Output of a DFT surrogate for possibly hypothetical materials (not simulated directly)

Cs5Bi5Te6S4 in P21/c, at 300 K; ML-r²SCAN+rVV10; isotope-pure lattice thermal conductivity (LTC) 0.41 W/(m·K)
Nd3ScBi2S6O3 in Pnma, no. 62, for T = 300 K; ML-r²SCAN; isotope-pure lattice thermal conductivity (LTC) 1.82 W/(m·K)
calcium bismuth aluminum oxide (Ca2BiAlO5) in Cmc21, no. 36, for T = 300 K; ML-r²SCAN; isotope-pure lattice thermal conductivity (LTC) 2.95 W/(m·K)
TiSr5O12 in C2/m, at 300 K; ML-r²SCAN+U+rVV10; isotope-pure lattice thermal conductivity (LTC) 3.19 W/(m·K)
BiSr2PO6 in P63/mmc, no. 194, for T = 300 K; ML-r²SCAN; isotope-pure lattice thermal conductivity (LTC) 1.84 W/(m·K)
CrPdTeO6 in P-4m2, no. 115, for T = 300 K; ML-r²SCAN; isotope-pure lattice thermal conductivity (LTC) 24.9 W/(m·K)
lanthanum yttrium bismuth telluride (La3Y26Bi3Te48) in P-6, no. 174, for T = 300 K; ML-r²SCAN; isotope-pure lattice thermal conductivity (LTC) 0.82 W/(m·K)
cerium hafnium selenide (CeHf7Se16) in P-1, no. 2; ML-r²SCAN; isotropic average of the lattice thermal conductivity tensor at 300 K without isotopic disorder (phonon Boltzmann equation, r2SCAN meta-GGA) 2.77 W/(m·K)
C36H34O2 in P-1, no. 2, for T = 300 K; ML-r²SCAN+rVV10; isotope-pure lattice thermal conductivity (LTC) 1.81 W/(m·K)
Ba3W3SO14 in P212121; ML-r²SCAN; isotropic average of the lattice thermal conductivity tensor at 300 K without isotopic disorder (phonon Boltzmann equation, r2SCAN meta-GGA) 0.79 W/(m·K)
Cs2CeI4Cl2 in Cm, no. 8, for T = 300 K; ML-r²SCAN+rVV10; isotope-pure lattice thermal conductivity (LTC) 0.308 W/(m·K)
Hf3B7O13Cl in F-43c, no. 219, for T = 300 K; ML-r²SCAN+U; isotope-pure lattice thermal conductivity (LTC) 3.7 W/(m·K)